Compound	Symmetry	System	Method	Diffusion barrier [eV]
trigonal BaHfWO6	P-31c, no. 163	migration of the O vacancy, ion charge: -2, path: the easiest	ML-r2SCAN on a learned potential's paths	1.08
tetragonal Hf7TiO16	I-4m2, no. 119	migration of the O vacancy, ion charge: -2, path: the easiest	ML-HSE06 on a learned potential's paths	0.38
Sc2Hf2O7	C2/c	Sc migration by the interstitial mechanism, charge: 3, path: the easiest	ML-r2SCAN+U on a learned potential's paths	1.45
trigonal Pd2HfO6	P-31m, no. 162	O_i diffusion, path: the easiest	ML-r2SCAN on a learned potential's paths	1.48
tetragonal Ag5(BF4)F4	I-4, no. 82	Ag_i diffusion, ion charge: 2, path: the easiest	ML-r2SCAN on a learned potential's paths	0.01
Sc	Im-3m	Sc migration by the vacancy mechanism, path: the easiest	ML-r2SCAN on a learned potential's paths	0.43
La2Se3O12	C2/c	La migration by the vacancy mechanism, charge: 3, path: the easiest	ML-r2SCAN on a learned potential's paths	1.94
monoclinic Ba2CrNbS6	C2/m, no. 12	migration of the Ba vacancy, ion charge: 2, path: the easiest	ML-r2SCAN on a learned potential's paths	1.68
Hf8C2N3	P31m	N migration by the vacancy mechanism, path: the easiest	ML-r2SCAN on a learned potential's paths	3.45
monoclinic YAg2SnAuSe5	P21, no. 4	migration of the Ag vacancy, ion charge: 1, path: the easiest	ML-HSE06 on a learned potential's paths	0.46
tetragonal Sc2Rh5InB2	P4/mbm, no. 127	In_i diffusion, path: the easiest	ML-r2SCAN on a learned potential's paths	0.57
Ti6Co7	R-3m	Co migration by the vacancy mechanism, path: the easiest	ML-r2SCAN on a learned potential's paths	1.35
orthorhombic La4CuSbTe8	Pbcn, no. 60	migration of the Te vacancy, ion charge: -2, path: the easiest	ML-HSE06 on a learned potential's paths	0.72
rhombohedral Ho2CTe	R-3m, no. 166	migration of the Te vacancy, path: the easiest	ML-r2SCAN on a learned potential's paths	1.95
Rb3MgCd2F9	P-3m1	F migration by the vacancy mechanism, charge: 2, path: the easiest	ML-r2SCAN on a learned potential's paths	0.37
monoclinic RbThTe2F	P21/m, no. 11	F_i diffusion, ion charge: -1, path: the easiest	ML-HSE06 on a learned potential's paths	0.51
CaPb3	Pm-3m	Pb migration by the vacancy mechanism, path: the easiest	ML-r2SCAN on a learned potential's paths	0.46
cubic LaN	Fm-3m, no. 225	migration of the N vacancy, ion charge: -3, path: the easiest	ML-HSE06 on a learned potential's paths	1.45
ZnGa2O4	Imma	Zn migration by the interstitial mechanism, charge: 2, path: the easiest	ML-r2SCAN on a learned potential's paths	0.05
InGa3N4	Cm	In migration by the vacancy mechanism, charge: 3, path: the easiest	ML-HSE06 on a learned potential's paths	1.24
monoclinic InHf2Te4	P2/m, no. 10	migration of the Te vacancy, path: the easiest	ML-r2SCAN+rVV10 on a learned potential's paths	1.23
cubic ScMnRhSi	F-43m, no. 216	Mn_i diffusion, path: the easiest	ML-r2SCAN on a learned potential's paths	0.43
tetragonal Fe2InZn	I4mm, no. 107	Fe_i diffusion, path: the easiest	ML-r2SCAN on a learned potential's paths	0.38
cubic CoSn2	Fm-3m, no. 225	Sn_i diffusion, path: the easiest	ML-r2SCAN on a learned potential's paths	0.65